Estimates, from a fitted model

For each compound: ML-estimated volume per atom [Å³]; ML-estimated shear modulus [GPa]; ML-estimated thermal conductivity κ [W/(cm K)]; ML-estimated linear expansion coefficient [10⁻⁶/K]
Rb5GePFeSb3, 36 9 0.008 27.0
CsCu2P3H2N3O, 15.8 19 0.015 18.2
BaSrGeSe4, 30 16 0.008 15.3
Na3LaBi2, 30 20 0.014 23.6
NK2, 28 9 0.022 35.0
Sm4RuMg0.4Al0.6, 27 23 0.0079 13.1
SrLa0.75Sm0.25CuSe3 (Pnma, #62), 25 27 0.010 14.8
Li3Fe2Ni4, 12.2 39 0.50 18.9
H2PbC2Se2N2Cl2, 18.7 8 0.010 24.0
PI2O6, 15.4 20 0.026 24.0
Na3MgV2HO8, 12.0 37 0.023 16.2
Tm2B2Br2O5, 16.1 29 0.028 11.0
ZrAsRh, 16.3 80 0.062 9.5
CsAsH3O4F, 14.3 11 0.010 25.1
Ba4Ni3Hg2P5, 23 31 0.11 14.7
Rb7Co2O6, 23 10 0.011 26.4
TmNb4Ga8, 16.9 79 0.15 10.8
Cs2Ti2V3CuO14, 15.1 33 0.015 9.2
NdAlCu2SO7, 12.5 39 0.015 10.6
CsMg, 55 3.2 0.037 39.6
Er3InB, 23 43 0.11 9.7
FeBe3, 8.6 120 0.49 11.3
Zn2Te0.6Si0.4Cl2O3 (Pccn, #56), 18.3 17 0.012 14.0
LiReC2O6, 10.7 30 0.037 18.4
Ge0.6C1.4H6Mn, 9.8 14 0.026 21.3
Zn0.75GeB4.25H11N3, 9.9 10 0.020 24.0
BaCo3Si, 17.4 33 0.077 11.8
B5H12C3VCl10, 15.1 6.6 0.017 26.8
Li5BeAlPd2F18, 11.1 26 0.022 22.2
OAu, 14.4 22 0.08 9.4
CaTbO2F4, 14.0 26 0.016 17.0
AlN5O14, 12.9 10 0.022 25.6